Values estimated by a neural network (not first-principles results).

ML-DFT-r2SCAN gives the VRh3/SiGe(001) metal-semiconductor junction an interface energy per unit area of -0.72 J m-2. ML-DFT-r2SCAN gives the YGa/GaP(110) metal-semiconductor junction an interface energy per unit area of -0.50 J m-2. ML-DFT-r2SCAN gives the TiRu/Ga2AsP(110) metal-semiconductor junction an interface energy per unit area of 1.04 J m-2. ML-DFT-r2SCAN predicts that the Ta2Se/AlGaN2(10-10) metal-semiconductor junction has an interface energy per unit area of 0.98 J m-2. ML-DFT-r2SCAN predicts that Nb3Au on GaSb(001) has an interface energy per unit area of 0.71 J m-2. ML-DFT-r2SCAN predicts that Zr3Co on AlGaN2(000-1) has an interface energy per unit area of -1.14 J m-2. ML-DFT-r2SCAN gives the Ni5Ga3/N-terminated diamond(001) metal-semiconductor junction an interface energy per unit area of 3.48 J m-2. ML-DFT-r2SCAN gives the LaSe/CdSe(0001) metal-semiconductor junction an interface energy per unit area of -0.57 J m-2.